Approximate values from a learned model for known or invented materials.

Calculations on the (110) surface of BiVAs2O8 (P21/c) (from the bulk band edges) with ML-HSE06 hybrid DFT yield an ionisation energy of 7.69 eV.
With ML-HSE06 hybrid DFT, we obtain for the (010) surface of lithium protactinium telluride (Li3PaTe4) (P2/c) (from the bulk band edges) an ionisation energy of 5.50 eV.
With ML-HSE06 hybrid DFT, we obtain for the (11-22) surface of lithium yttrium magnesium fluoride (LiYMgF6) (P312) (from the bulk band edges) an ionisation energy of 10.99 eV.
Calculations on the (120) surface of Hg4SbAs7O24 (Pna2_1) (from the bulk band edges) with ML-HSE06 hybrid DFT yield an ionisation energy of 9.07 eV.
Calculations on the (100) surface of LiMg(CO3)(OH) (Pmn2_1) (from the bulk band edges) with ML-HSE06 hybrid DFT yield an ionisation energy of 7.51 eV.
Calculations on the (0001) surface of In2Se2S (R3m) (from the bulk band edges) with ML-r2SCAN meta-GGA yield an ionisation energy of 6.49 eV.
Calculations on the (100) surface of Cu2CN2 (C2/m) (from the bulk band edges) with ML-HSE06 hybrid DFT yield an ionisation energy of 5.38 eV.
With ML-r2SCAN meta-GGA, we obtain for the (100) surface of LiZn(CO3)(OH) (Pmn21) (from the bulk band edges) an ionisation energy of 6.82 eV.